# Predictions of a model fitted to DFT for known or invented materials

Q: What does ML-DD-RSH-CAM with spin-orbit coupling give for NaRb8K3Sb4O16 [I-42m, #121]?
A: The predicted band gap is 6.7 eV.

Task: estimate the ML-HSE06 result for Pr2SeS2 [Pnma, #62] (remark: 4f levels left out).
Answer: predicted band gap 1.2 eV